Estimates from a network trained on simulations for known or invented materials (not first-principles results)

ML-HSE06 run on LiAlSi4O10 in P2/c, No. 13, zinc dopant on a lithium site (ZnLi) (remark: further charges may be stable) finished: (+1/0) defect level above the top of the valence band = 5.46 eV
ML-r2SCAN with HSE06 band edges run on MgAl2As2Se in Pmn21, Mg on As's site (remark: further charges may be stable) finished: (+1/0) defect level above the top of the valence band = 1.46 eV
ML-DD-RSH-CAM run on Sr4Ta2O9 in P21/c, O vacancy (remark: further charges may be stable) finished: (+1/0) defect level above the top of the valence band = 5.34 eV
ML-r2SCAN with HSE06 band edges run on KFe(SO4)2 in C2/m, Cl on O's site (remark: further charges may be stable) finished: (+1/0) defect level above the top of the valence band = 2.64 eV
ML-DD-RSH-CAM run on chalcopyrite LiAlTe2, silicon dopant on an aluminum site (SiAl) (remark: further charges may be stable) finished: (+1/0) defect level above the top of the valence band = 2.25 eV
ML-HSE06 run on trigonal HfMo2O8 in P-31c, No. 163, niobium dopant on a hafnium site (NbHf) (remark: further charges may be stable) finished: (+1/0) defect level above the top of the valence band = 3.60 eV
ML-r2SCAN with HSE06 band edges run on BaP10 in Cmc21, C on P's site (remark: further charges may be stable) finished: (+1/0) defect level above the top of the valence band = 0.21 eV
ML-HSE06 run on FrOH·H2O in Amm2, No. 38, oxygen interstitial (O(i)) (remark: further charges may be stable) finished: (+1/0) defect level above the top of the valence band = 1.31 eV
ML-HSE06 run on Sr4PtHf2O10 in Cmce, Pt on Sr's site (remark: further charges may be stable) finished: (+1/0) defect level above the top of the valence band = 0.99 eV
ML-r2SCAN with HSE06 band edges run on BaF2 in Pnma, No. 62, gold dopant on a barium site (AuBa) (remark: further charges may be stable) finished: (+1/0) defect level above the top of the valence band = 2.69 eV
ML-HSE06 run on SrNiF6 in R-3m, Nd on Sr's site (remark: further charges may be stable; 4f levels left out) finished: (+1/0) defect level above the top of the valence band = 2.21 eV
ML-DD-RSH-CAM run on Li5InO4 in P2/m, No. 10, lithium interstitial (Li(i)) (remark: further charges may be stable) finished: (+1/0) defect level above the top of the valence band = 6.44 eV
ML-DD-RSH-CAM run on RbReO4 in I41/a, No. 88, molybdenum dopant on a rhenium site (MoRe) (remark: further charges may be stable) finished: (+1/0) defect level above the top of the valence band = 3.34 eV
ML-r2SCAN with HSE06 band edges run on ordered Ga1.5Al0.5O3 in P-1, No. 2, nickel dopant on a gallium site (NiGa) (remark: further charges may be stable) finished: (+1/0) defect level above the top of the valence band = 1.30 eV
ML-r2SCAN with HSE06 band edges run on AuAsO4 in C2/c, No. 15, chlorine dopant on an oxygen site (ClO) (remark: further charges may be stable) finished: (+1/0) defect level above the top of the valence band = 2.14 eV
ML-HSE06 run on ordered In0.75Ga0.25P in P21, No. 4, phosphorus vacancy (VP) (remark: further charges may be stable) finished: (+1/0) defect level above the top of the valence band = 1.07 eV
ML-HSE06 run on Zn3InGaO6 in R3m, No. 160, chlorine dopant on an oxygen site (ClO) (remark: further charges may be stable) finished: (+1/0) defect level above the top of the valence band = 2.80 eV
ML-DD-RSH-CAM run on Ba2TiSi2O8 in P4bm, Cs on Ba's site (remark: further charges may be stable) finished: (+1/0) defect level above the top of the valence band = 1.23 eV
ML-HSE06 run on Mg2SbN3 in Cmc21, No. 36, iron dopant on a magnesium site (FeMg) (remark: further charges may be stable) finished: (+1/0) defect level above the top of the valence band = 2.10 eV
ML-HSE06 run on AgInTe2 in I-42d, No. 122, indium interstitial (In(i)) (remark: further charges may be stable) finished: (+1/0) defect level above the top of the valence band = 0.99 eV
ML-HSE06 run on Cs4CdSbAs in R3m, Sb on Cs's site (remark: further charges may be stable) finished: (+1/0) defect level above the top of the valence band = 0.40 eV
ML-DD-RSH-CAM run on Ba5Ta4O15 in P-3m1, O vacancy (remark: further charges may be stable) finished: (+1/0) defect level above the top of the valence band = 5.14 eV
ML-r2SCAN with HSE06 band edges run on Zr2WO4(PO4)2 in Pbcn, Pd on O's site (remark: further charges may be stable) finished: (+1/0) defect level above the top of the valence band = 2.72 eV
ML-r2SCAN with HSE06 band edges run on Ag4MgSi2Te7 in P4/mbm, No. 127, silicon vacancy (VSi) (remark: further charges may be stable) finished: (+1/0) defect level above the top of the valence band = 0.12 eV
ML-DD-RSH-CAM run on YN in Fm-3m, B on N's site (remark: further charges may be stable) finished: (+1/0) defect level above the top of the valence band = 0.63 eV
ML-r2SCAN with HSE06 band edges run on SrLaMgTaO6 in Pc, No. 7, chlorine dopant on an oxygen site (ClO) (remark: further charges may be stable) finished: (+1/0) defect level above the top of the valence band = 4.94 eV
ML-HSE06 run on ordered BeGe0.5Si0.5As2 in I-4, No. 82, aluminum dopant on a beryllium site (AlBe) (remark: further charges may be stable) finished: (+1/0) defect level above the top of the valence band = 1.24 eV
ML-r2SCAN with HSE06 band edges run on YIn3N4 in Pbam, interstitial Y (remark: further charges may be stable) finished: (+1/0) defect level above the top of the valence band = 1.32 eV
ML-DD-RSH-CAM run on Rh2O3 in Cm, No. 8, fluorine dopant on an oxygen site (FO) (remark: further charges may be stable) finished: (+1/0) defect level above the top of the valence band = 1.70 eV
ML-r2SCAN with HSE06 band edges run on FeMoO4 in C2/m, No. 12, oxygen vacancy (VO) (remark: further charges may be stable) finished: (+1/0) defect level above the top of the valence band = 1.39 eV
ML-HSE06 run on AgAlS2 in I-42d, Sm on Ag's site (remark: further charges may be stable; 4f levels left out) finished: (+1/0) defect level above the top of the valence band = 2.67 eV
ML-r2SCAN with HSE06 band edges run on Ba2Mg(BO3)2 in R-3m, No. 166, nitrogen dopant on an oxygen site (NO) (remark: further charges may be stable) finished: (+1/0) defect level above the top of the valence band = 0.80 eV